Estimated by a model fitted to DFT

- zinc blende gallium monophosphide (space group F-43m), oxygen-titanium pair (O_P–Ti_Ga): surrogate DFT-HSE06 (remark: shallow levels aren't counted) charge-state transition level (1+/0) referenced to the VBM 1.05 eV
- InGaZnO4 (indium gallium zinc oxide) (space group P2/m), nitrogen-titanium pair (N_O–Ti_Zn), an ordered alloy: ML-estimated DFT-HSE06 (remark: shallow levels aren't counted) charge-state transition level (6+/2+) referenced to the VBM 0.51 eV
- monoclinic ZrO2 (space group P21/c), C on O's site next to a vacancy of Zr: surrogate DFT-HSE06 (remark: shallow levels aren't counted) charge-state transition level (2−/6−) referenced to the VBM 4.26 eV
- cubic Y2O3 (space group Ia-3), Ca on Y's site next to interstitial vanadium (V, which isn't a vacancy): estimated DFT-HSE06 (remark: shallow levels aren't counted) charge-state transition level (2+/1+) referenced to the VBM 2.6 eV
- cubic zinc telluride, chlorine-sodium pair (Cl_Te–Na_i): estimated DFT-HSE06 (remark: shallow levels aren't counted) charge-state transition level (2+/0) referenced to the VBM 1.39 eV
- zinc blende ZnS (space group F-43m), titanium-titanium pair (Ti_Zn–Ti_Zn): ML-estimated DFT-HSE06 (remark: shallow levels aren't counted) charge-state transition level (1+/0) referenced to the VBM 2.16 eV
- anatase titanium(IV) oxide, carbon-lithium pair (C_i–Li_i): ML-predicted DFT-HSE06 (remark: shallow levels aren't counted) charge-state transition level (3+/1+) referenced to the VBM 3.29 eV
- wurtzite GaN (space group P63mc), C on N's site next to interstitial Cu: estimated DFT-HSE06 (remark: shallow levels aren't counted) charge-state transition level (1+/0) referenced to the VBM 1.04 eV
- HfO2 (hafnium(IV) oxide) (space group Pca21), boron-oxygen pair (B_Hf–O_Hf): surrogate DFT-HSE06 (remark: shallow levels aren't counted) charge-state transition level (7−/8−) referenced to the VBM 5.96 eV
- rhombohedral perovskite lanthanum aluminium oxide, carbon-hafnium pair (C_O–Hf_Al): estimated DFT-HSE06 (remark: shallow levels aren't counted) charge-state transition level (5+/3+) referenced to the VBM 2.25 eV
- β-Ga2O3 (space group C2/m), Mo on Ga's site next to interstitial C: ML-estimated DFT-HSE06 (remark: shallow levels aren't counted) charge-state transition level (2+/1+) referenced to the VBM 2.33 eV
- 2H-moly disulfide, gallium-potassium pair (Ga_S–K_i): ML-predicted DFT-HSE06 (remark: shallow levels aren't counted) charge-state transition level (1+/0) referenced to the VBM 0.36 eV